Values estimated by a neural network for known or invented materials.

[ML-r2SCAN meta-GGA] MnFe [P-3m1], (10-11) surface: surface energy = 1.98 J/m2